# A fitted model's guesses for known or invented materials (not simulated directly)

Task: estimate the ML-r2SCAN result for Pt3Sn on amorphous ZrO2 (remark: a learned potential made the glass).
Answer: work of adhesion Wad for rigid separation 1.05 J/m²

Q: What does ML-r2SCAN+rVV10 give for hexagonal Au₃Cu₂K in P6/mmm, No. 191?
A: The bulk modulus is 97 GPa.

Task: estimate the ML-RPBE result for the (20-21) surface of LuNiGa in P-62m.
Answer: RPBE ΔE_ads(*C) 2.19 eV

Task: estimate the ML model of a dielectric-dependent hybrid + SOC result for the β-(Al₀.₃₇₅Ga₀.₆₂₅)₂O₃/β-Al₀.₂₅In₀.₂₅Ga₁.₅O₃ heterojunction on a (010) β-Al₀.₅Ga₁.₅O₃ substrate (remark: this method failed a lab check).
Answer: valence-band offset (β-Al₀.₇₅Ga₁.₂₅O₃ minus β-Al₀.₂₅In₀.₂₅Ga₁.₅O₃) -0.02 eV

Q: What does an ML model of the study of adsorption in HSE06 (starting from r2SCAN's structures) give for the rhombohedral Au₃Rh₂Mn₂Hf₂ (10-11) surface in R3m, No. 160?
A: The adsorption energy E_ads of NH₃ calculated with the HSE06 hybrid functional is -1.16 eV.

Task: estimate the ML-r2SCAN+rVV10 result for C2/m Ga2O3(100) on I-43m Pd16S7(110) (remark: this method failed a lab check).
Answer: work of separation 0.98 J/m²

Q: What does ML-r2SCAN give for β-Ga₂O₃(010) with a Ta₅Si₃ overlayer?
A: The specific interfacial energy is 1.66 J/m².

Q: What does ML-r2SCAN+D3 give for amorphous Si₃₂As₁₂Te₅₆ (remark: a learned potential made the glass)?
A: The energy of formation is 0.03 eV atom⁻¹.

Task: estimate the ML-r2SCAN result for Y-doped Rh at 400 K.
Answer: free energy of solute segregation to grain boundaries -1.24 eV

Task: estimate the ML-r2SCAN result for PtZn7 in I4/mmm.
Answer: shear modulus μ 43.0 GPa

Q: What does ML-HSE06 + SOC give for the In₀.₅Ga₀.₅As₀.₀₆₂₅Sb₀.₉₃₇₅/HgZnTe (Hg fraction 0.0625) heterojunction on a (001) GaSb substrate (remark: this method failed a lab check)?
A: The conduction-band offset (Hg₀.₀₆₂₅Zn₀.₉₃₇₅Te minus In₀.₅Ga₀.₅As₀.₀₆₂₅Sb₀.₉₃₇₅) is 0.72 eV.

Q: What does ML-r2SCAN give for tetragonal SrNb₂Ge₇AsRu₃ in I-4, No. 82?
A: The unscreened plasma frequency is 1.92 eV.

Q: What does ML-r2SCAN give for cubic Au₁₃PdCu₁₀TiMg in F-43m, No. 216?
A: The ρ(300 K) is 13.9 uOhm cm.

Q: What does ML-r2SCAN with HSE06 band edges give for N replacing Se in tetragonal ordered MgSe₀.₂S₀.₈ in I4/mmm, No. 139 (remark: further charges may be stable)?
A: The (0/-) defect level above the top of the valence band is 0.58 eV.

Q: What does an ML model of the study of adsorption in HSE06+D4 (starting from r2SCAN's structures) give for the (101) surface of GaAu2 in I4/mmm?
A: The HSE06-D4 Ead of H is 0.08 eV.

Task: estimate the ML-r2SCAN on a learned potential's paths result for Ni migration by the interstitial mechanism in AuNi2 in P6222 (path: the easiest).
Answer: migration barrier 0.25 eV

Q: What does ML-r2SCAN+rVV10 give for amorphous Si₁₁Te₇₈Se₁₁ (remark: a learned potential made the glass)?
A: The E-modulus is 17.5 GPa.

Q: What does ML-r2SCAN give for the hexagonal Ag₃Mg₂Ba (11-21) surface in P6/mmm, No. 191?
A: The specific surface energy is 0.67 J/m².

Q: What does ML-HSE06 give for tetragonal Nb₃MgO₆ in I-42m, No. 121?
A: The estimated electronic band gap is 0.58 eV.

Q: What does ML-r2SCAN+rVV10 give for hexagonal ZnO(10-10) deposited on tetragonal CuInS₂(110) (remark: this method failed a lab check)?
A: The work of separation is 1.04 J/m².

Task: estimate the ML-r2SCAN result for dilute-limit Ba incorporation in cubic Ag in Fm-3m, No. 225.
Answer: enthalpy of solution from the pure element 1.05 eV

Q: What does ML-r2SCAN give for cubic InPtNb₆ in Pm-3, No. 200?
A: The E_form is -0.24 eV atom⁻¹.

Task: estimate the ML-r2SCAN result for the hexagonal Rh₆LaSi₄ (10-10) surface in P-6m2, No. 187.
Answer: specific surface energy 2.05 J/m²

Task: estimate the ML-r2SCAN result for dilute-limit Cu incorporation in fcc Rh.
Answer: enthalpy of solution from the pure element 0.30 eV

Task: estimate the ML-HSE06 result for orthorhombic BiY₃CaSe₃ in Imm2, No. 44.
Answer: estimated electronic band gap 0.00 eV

Q: What does ML-HSE06 give for CsPbYCl6 in P312?
A: The estimated electronic band gap is 5.45 eV.

Task: estimate the ML-r2SCANh result for As2O2(S2O5)(SO3)2 in Pc.
Answer: E_form -1.13 eV atom⁻¹

Q: What does ML-r2SCAN give for BP(001) with a Rh₂Ge overlayer?
A: The specific interfacial energy is 0.94 J/m².

Q: What does ML-r2SCAN give for Ge(111) with a PdGa₅ overlayer?
A: The specific interfacial energy is 0.42 J/m².

Task: estimate the ML model of a dielectric-dependent hybrid + SOC result for the β-(In₀.₁₂₅Ga₀.₈₇₅)₂O₃/β-(Al₀.₃₇₅Ga₀.₆₂₅)₂O₃ heterojunction on a (001) β-Al₀.₅Ga₁.₅O₃ substrate (remark: this method failed a lab check).
Answer: conduction-band offset (β-Al₀.₇₅Ga₁.₂₅O₃ minus β-In₀.₂₅Ga₁.₇₅O₃) 0.86 eV

Task: estimate the ML-r2SCAN result for cubic CoSi₁₂Ge₄Ru₁₅ in Fm-3m, No. 225.
Answer: shear modulus μ 106 GPa

Q: What does an ML model of the study of a defect (r2SCAN+rVV10, against HSE06's band edges) give for interstitial F in ZnIn2SnAs4 in I-42m (remark: further charges may be stable)?
A: The energy of formation of the defect with the Fermi energy at the gap centre, in the growth limit that favours it is 1.06 eV.